Estimates, from a fitted model

For each compound: ML-estimated bulk modulus B [GPa]; ML-estimated highest zone-center phonon frequency [cm⁻¹]; ML-estimated Debye temperature [kelvin]; ML-estimated heat of formation [eV/atom]
Ti2AlC0.6N0.4: 153 660 720 -0.9
LuTi6AsC4: 173 641 590 -1.0
BiGaCl6 (P21/c, No. 14): 13.6 382 160 -1.2
Mo0.412Se1.648O3: 30.4 873 240 -1.0
In3MnRbGe2O10: 114 868 380 -2.0
Mg0.5Ni0.5O: 170 505 730 -2.2
Ir5Ge4: 206 283 270 -0.28
Zr2S: 129 326 370 -1.3